# Values estimated by a neural network for real and hypothetical materials (not first-principles results)

We ran ML-HSE06 on HfOCl₂ in #71 and found that its predicted VBM–CBM gap is 4.68 eV.

We ran ML-HSE06 on Pd₃Li₂O₄ in #71 and found that its predicted VBM–CBM gap is 1.74 eV.

When SnAu₂SrSe₄ in #20 is calculated with ML-HSE06, the predicted VBM–CBM gap is 1.21 eV.

When Na2La4Zr3Pt2O13 in Pm is calculated with ML-HSE06, the predicted VBM–CBM gap is 2.38 eV.

When AuTlS₂ in #83 is calculated with ML-HSE06, the predicted VBM–CBM gap is 1.56 eV.

We ran ML-GW (G0W0@r2SCAN) on Fe₃F₁₀ in #136 and found that its predicted VBM–CBM gap is 3.20 eV.

When BaSnTe2O6 in P63/m is calculated with ML-HSE06, the predicted VBM–CBM gap is 3.34 eV.

When ThPd₃Ba₄O₁₂ in #166 is calculated with ML-HSE06, the predicted VBM–CBM gap is 3.38 eV.

When MgCa₂TeO₆ in #12 is calculated with ML-DD-r2SCANH with spin-orbit coupling, the predicted VBM–CBM gap is 6.59 eV.

We ran ML-HSE06 on Cu11SnTe2Se8S in P63mc and found that its predicted VBM–CBM gap is 0.00 eV.

When Ac₂O₂Se in #146 is calculated with ML-DD-r2SCANH with spin-orbit coupling, the predicted VBM–CBM gap is 4.04 eV.

We ran ML-HSE06 on Po₆Pb₉I₄Cl₂ in #12 and found that its predicted VBM–CBM gap is 0.90 eV.

When Cs3In24Te8As29Se6 in C2/c is calculated with ML-HSE06, the predicted VBM–CBM gap is 0.94 eV.

We ran ML-HSE06 on Cd₃SeS₂ in #122 and found that its predicted VBM–CBM gap is 1.90 eV.

When Cu₂NaO₄ in #88 is calculated with ML-HSE06, the predicted VBM–CBM gap is 1.61 eV.

When RuGd₃S₂O₉F₃ in #15 is calculated with ML-HSE06, the predicted VBM–CBM gap is 3.50 eV.

We ran ML-HSE06 on OsTl₂Br₆ in #139 and found that its predicted VBM–CBM gap is 1.27 eV.

When Np₂ThBa₃O₉ in #111 is calculated with ML-HSE06, the predicted VBM–CBM gap is 3.18 eV.

We ran ML-HSE06 on NbCd₂₄Zn₇Te₃₂ in #8 and found that its predicted VBM–CBM gap is 0.81 eV.

We ran ML-HSE06 on K₃InO₆H₆ in #139 and found that its predicted VBM–CBM gap is 4.87 eV.

We ran ML-HSE06+D3 on CaSb₂ in #194 and found that its predicted VBM–CBM gap is 0.00 eV.

When Ga₁₆Mn₇Ta₆ZrPr₈S₄₂ in #2 is calculated with ML-HSE06 (remark: 4f levels left out), the predicted VBM–CBM gap is 0.76 eV.

We ran ML-GW (G0W0@r2SCAN) on Mo₃Sb₄AsTe₂ in #2 and found that its predicted VBM–CBM gap is 0.84 eV.

When LaPb₁₅Te₂₄ in #1 is calculated with ML-HSE06, the predicted VBM–CBM gap is 0.00 eV.